ML estimates for materials that may not exist (not first-principles results).

| Crystal | Symmetry | Method | Refractive index at 589 nm |
|---|---|---|---|
| orthorhombic Ni2 O6 Sc1 V1 | Pnma, no. 62 | ML-r2SCAN+U shifted to the HSE06 gap | 2.47 |
| triclinic Mg3 O4 Sr1 | P-1, no. 2 | ML-r2SCAN+U shifted to the HSE06 gap | 1.75 |
| monoclinic Cl5 K1 Mg1 Zn1 | C2/c, no. 15 | ML-r2SCAN+rVV10 shifted to the HSE06 gap | 1.68 |
| monoclinic C<sub>4</sub>H<sub>4</sub>ClN<sub>2</sub>NaO<sub>3</sub> | C2/c, no. 15 | ML-r2SCAN+rVV10 shifted to the HSE06 gap | 1.71 |
| monoclinic In2 Np3 O19 Rb4 Si2 Tl1 | Cc, no. 9 | ML-r2SCAN shifted to the HSE06 gap | 1.88 |
| monoclinic Ba5 Sn1 Te6 | C2/m, no. 12 | ML-r2SCAN+rVV10 shifted to the HSE06 gap | 2.85 |
| monoclinic La2 Na3 Se6 Y1 | C2/m, no. 12 | ML-r2SCAN+rVV10 shifted to the HSE06 gap | 2.50 |
| orthorhombic Al14 Li3 P3 S6 Sb4 Te6 | Cmc2<sub>1</sub>, no. 36 | ML-r2SCAN shifted to the HSE06 gap | 2.83 |
| hexagonal Be3 Ca1 O4 | P-62c, no. 190 | ML-r2SCAN shifted to the HSE06 gap | 1.72 |
| orthorhombic Sr<sub>2</sub>Fe<sub>2</sub>F<sub>10</sub>·H<sub>2</sub>O | Cmce, no. 64 | ML-r2SCAN+U shifted to the HSE06 gap | 1.54 |
| CsRbIn2S2 | P21/m | ML-r2SCAN+rVV10 shifted to the HSE06 gap | 2.75 |
| Ba4As2Se | I41/amd | ML-r2SCAN+rVV10 shifted to the HSE06 gap | 3.10 |